Calculated results with some random noise added

approximate HSE06 predicts that carbon in place of one nitrogen atom next to titanium on the silicon site in β-Si3N4 in P63/m has a neutral-state association energy of -0.2 eV.

approximate HSE06 gives Al on In's site next to N on O's site in bixbyite In2O3 a binding energy (positive if they attract) (Al_In(0) + N_O(+2) → Al_In–N_O(+2)) of 1.39 eV.

approximate HSE06 gives the Be_Si substitutional defect as a nearest neighbour of a single F interstitial in 4H-SiC (remark: Be_Si–F_i can rearrange into a lower defect) a binding energy (positive if they attract) (Be_Si(-2) + F_i(+1) → Be_Si–F_i(-1)) of 3.08 eV.

approximate HSE06 predicts that the As_N-N_i pair in wurtzite GaN (remark: As_N–N_i(+3) has rearranged away from the named sites) has a binding energy of the complex formed via As_N(+1) + N_i(+2) → As_N–N_i(+3) of 1.95 eV.

approximate HSE06 gives Al occupying one Hf site with one Sn atom in place of a host Hf atom as its nearest neighbour in monoclinic HfO2 in P21/c an association energy for Al_Hf(-1) + Sn_Hf(0) → Al_Hf–Sn_Hf(-1) of 0.27 eV.

approximate r2SCAN predicts that fluorine migration by the interstitial mechanism in InGaZnO4 in P2/m (ordered crystalline, charge -1) has a kinetic barrier to long-range diffusion (along [0 1 0]) of 0.42 eV.

approximate r2SCAN gives interstitial Ta diffusion in GeO2 in P3121 (α-quartz, charge +5) (remark: r2SCAN's barrier changed by +0.38 eV from the smaller supercell to the larger, so it may not be converged in the cell's size) a long-range migration barrier (in all three dimensions) of 1.91 eV.

approximate HSE06 gives a P_Si substitution beside F substituting for O in α-quartz SiO2 (remark: F_O–P_Si(+2) may not be converged) a reaction energy gain for F_O(+1) + P_Si(+1) → F_O–P_Si(+2) of -0.43 eV.

approximate HSE06 gives phosphorus substituting for silicon beside boron in place of one silicon atom in HfSiO4 in I41/amd a complex binding energy for total charge -2 of -0.64 eV.

approximate HSE06 predicts that H at an interstitial site with a single O atom replacing N as its nearest neighbour in sinoite (Si2N2O) (remark: O_N–H_i(+2) is lower with its parts further apart) has a transition level above valence band (+2/0) of 1.66 eV.

approximate HSE06 gives carbon at an aluminum site paired with a hafnium atom occupying an aluminum site in corundum (Al2O3) a charge-conserving binding energy for C_Al(+1) + Hf_Al(+1) → C_Al–Hf_Al(+2) of 0.85 eV.

approximate HSE06 predicts that a Na atom at an interstitial site beside Ge on the Si site in diamond cubic Si in Fd-3m has a binding energy (positive if they attract) (between neutral defects) of 0.16 eV.

approximate r2SCAN predicts that the interstitial O atom carrying total charge 0 in BN in F-43m (zinc-blende) has a rate-limiting migration barrier (in all three dimensions) of 2.08 eV.